Estimates, from a fitted model

# ML-estimated volume per atom V₀ [Å³ per atom]; ML-estimated incompressibility [GPa]; ML-estimated Young's modulus [GPa]; ML-estimated thermal conductivity k [W/(cm K)]
NaTbH2P2SeO7 13.41 49.0 57 0.015
Be17V2 8.63 129 300 0.48
SAsF5 16.35 9.7 15.3 0.010
EuGe2Au2 20.5 82 76 0.21
C4H11AuBBrAs2 (P-1) 12.40 12.1 15.2 0.016
Ta2H6C2Se2I8O 25.4 11.9 16.8 0.011
BaFe2PO11 14.74 37.4 49.6 0.025
NaBeVO4 12.22 57 88 0.041
AuH7C5OIN2 12.59 10.9 14.9 0.015
KH6C4N2Cl 11.92 12.7 18.1 0.017
BaH4IrO2F6 11.76 27.9 36.0 0.011
Se4PtTe8F12 21.5 22.7 30.1 0.0078
YTiNi11 12.44 173 209 0.21
Mo0.97Ta0.03O2 (P63/mmc) 10.92 235 250 0.14
CsLu7O11 (Cmce) 14.80 128 161 0.028
Hf54Rh17 20.0 126 75 0.027
K2CoI4 41.0 11.2 13.8 0.0078
S0.08Hf0.92Pd2Al 15.92 160 79 0.10
ZnSi5H5NBr3 19.62 15.0 23.2 0.020
Ca2B2SiK2O8 13.15 72 92 0.020
In2B5F21 12.89 11.3 29.3 0.029
C8H7SrFO6 10.24 20.5 24.5 0.018
DyGa3Br12 33.6 11.5 14.9 0.0063
Ba3InMo2O9 14.07 135 163 0.019